# ML estimates for known or invented materials (not first-principles results)

Within ML-r2SCAN with HSE06 band edges, a holmium self-interstitial in trigonal HoK$_{3}$Sb$_{2}$ (space group P$\bar{3}$m1) (in the growth that favours it most) (remark: further charges may be stable) is found to have a defect formation energy E^f for a mid-gap Fermi level of 1.51 eV.
Within ML-r2SCAN with HSE06 band edges, hydrogen in an interstitial position in cubic hafnium oxysulfide (space group P2$_{1}$3) (in the growth that favours it most) (remark: further charges may be stable) is found to have a defect formation energy E^f for a mid-gap Fermi level of 1.69 eV.
A cadmium atom occupying a silicon lattice site in rhombohedral silicon carbide (space group R3m) was studied in an ML model of the study of a defect (r2SCAN, against HSE06's band edges) (remark: further charges may be stable), where its formation energy of the defect with the Fermi level at mid-gap, under growth conditions that favour it equals 5.63 eV.
A nickel self-interstitial in cubic Ge$_{3}$Ni$_{2}$O$_{6}$Sn (space group Fm$\bar{3}$m) (in the growth that favours it most) was studied in ML-r2SCAN with HSE06 band edges (remark: further charges may be stable), where its defect formation energy E^f for a mid-gap Fermi level equals 1.97 eV.
Within an ML model of the study of a defect (r2SCAN, against HSE06's band edges), an iron atom occupying an antimony lattice site in monoclinic Al$_{3}$As$_{4}$Ga$_{3}$N$_{4}$Sb$_{2}$ (space group Cm) (remark: further charges may be stable) is found to have a formation energy of the defect with the Fermi level at mid-gap, under growth conditions that favour it of 1.37 eV.
A sodium atom occupying a strontium lattice site in monoclinic N$_{3}$NbSr$_{2}$ (space group C2/c) (in the growth that favours it most) was studied in ML-r2SCAN with HSE06 band edges (remark: further charges may be stable), where its defect formation energy E^f for a mid-gap Fermi level equals 0.70 eV.
Within an ML model of the study of a defect (r2SCAN, against HSE06's band edges), hydrogen in an interstitial position in monoclinic strontium orthotellurate (space group P2$_{1}$/c) (remark: further charges may be stable) is found to have a formation energy of the defect with the Fermi level at mid-gap, under growth conditions that favour it of 0.77 eV.
Within ML-r2SCAN with HSE06 band edges, a fluorine atom occupying an oxygen lattice site in rhombohedral AlAsO$_{3}$ (space group R3c) (in the growth that favours it most) (remark: further charges may be stable) is found to have a defect formation energy E^f for a mid-gap Fermi level of 1.46 eV.
The boron vacancy in orthorhombic B$_{4}$ScW (space group Pbam) (in the growth that favours it most) was studied in ML-r2SCAN with HSE06 band edges (remark: further charges may be stable), where its defect formation energy E^f for a mid-gap Fermi level equals 2.26 eV.
Within ML-r2SCAN with HSE06 band edges, a sulfur self-interstitial in cubic sodium sulfide (space group Fm$\bar{3}$m) (in the growth that favours it most) (remark: further charges may be stable) is found to have a defect formation energy E^f for a mid-gap Fermi level of 1.05 eV.
An oxygen self-interstitial in orthorhombic Mn$_{2}$O$_{5}$Te (space group Aem2) (in the growth that favours it most) was studied in ML-r2SCAN+rVV10 with HSE06 band edges (remark: further charges may be stable), where its defect formation energy E^f for a mid-gap Fermi level equals 1.13 eV.
Within ML-r2SCAN+rVV10 with HSE06 band edges, the selenium vacancy in orthorhombic Er$_{2}$SSe$_{2}$ (space group Pnma) (in the growth that favours it most) (remark: further charges may be stable) is found to have a defect formation energy E^f for a mid-gap Fermi level of -0.13 eV.
Within ML-r2SCAN with HSE06 band edges, Ni on Ga's site in GaAl2As3 (space group Cc) (in the growth that favours it most) (remark: further charges may be stable) is found to have a defect formation energy E^f for a mid-gap Fermi level of 1.33 eV.
Within ML-r2SCAN with HSE06 band edges, a zinc atom occupying a gallium lattice site in monoclinic Cu$_{2}$Ga$_{2}$S$_{3}$Se (space group C2) (in the growth that favours it most) (remark: further charges may be stable) is found to have a defect formation energy E^f for a mid-gap Fermi level of -0.06 eV.
Within ML-r2SCAN with HSE06 band edges, interstitial Se in ScSeF (space group P63/mmc) (in the growth that favours it most) (remark: further charges may be stable) is found to have a defect formation energy E^f for a mid-gap Fermi level of 2.61 eV.
A manganese atom occupying a titanium lattice site in orthorhombic Ba$_{2}$CeO$_{8}$Sr$_{2}$Ti (space group Cmmm) (in the growth that favours it most) was studied in ML-r2SCAN with HSE06 band edges (remark: further charges may be stable), where its defect formation energy E^f for a mid-gap Fermi level equals -0.07 eV.
Within ML-r2SCAN with HSE06 band edges, a phosphorus atom occupying a selenium lattice site in rhombohedral As$_{4}$CdGa$_{4}$Se (space group R3m) (in the growth that favours it most) (remark: further charges may be stable) is found to have a defect formation energy E^f for a mid-gap Fermi level of 0.32 eV.
Within ML-r2SCAN with HSE06 band edges, a boron atom occupying a silicon lattice site in cubic FeRuSiTi (space group F$\bar{4}$3m) (in the growth that favours it most) (remark: further charges may be stable) is found to have a defect formation energy E^f for a mid-gap Fermi level of 2.27 eV.
Within an ML model of the study of a defect (r2SCAN+rVV10, against HSE06's band edges), iron in an interstitial position in tetragonal BeTe$_{4}$Zn$_{3}$ (space group I$\bar{4}$2m) (remark: further charges may be stable) is found to have a formation energy of the defect with the Fermi level at mid-gap, under growth conditions that favour it of 2.66 eV.
A boron atom occupying a silicon lattice site in monoclinic Al$_{2}$O$_{7}$Si$_{2}$ (space group C2/c) (in the growth that favours it most) was studied in ML-r2SCAN with HSE06 band edges (remark: further charges may be stable), where its defect formation energy E^f for a mid-gap Fermi level equals 0.82 eV.
Within ML-r2SCAN with HSE06 band edges, V on Ta's site in ZnTa2O6 (space group Pbcn) (in the growth that favours it most) (remark: further charges may be stable) is found to have a defect formation energy E^f for a mid-gap Fermi level of 0.63 eV.
Within ML-r2SCAN+rVV10 with HSE06 band edges, the indium vacancy in monoclinic InNaSTe (space group Cc) (in the growth that favours it most) (remark: further charges may be stable) is found to have a defect formation energy E^f for a mid-gap Fermi level of 2.29 eV.
Within an ML model of the study of a defect (r2SCAN, against HSE06's band edges), a vanadium atom occupying a germanium lattice site in orthorhombic Ag$_{2}$CdGeS$_{4}$ (space group Pna2$_{1}$) (remark: further charges may be stable) is found to have a formation energy of the defect with the Fermi level at mid-gap, under growth conditions that favour it of 0.47 eV.
Within an ML model of the study of a defect (r2SCAN+rVV10, against HSE06's band edges), hydrogen in an interstitial position in orthorhombic CS$_{5}$SrZr$_{3}$ (space group Cmc2$_{1}$) (remark: further charges may be stable) is found to have a formation energy of the defect with the Fermi level at mid-gap, under growth conditions that favour it of 0.13 eV.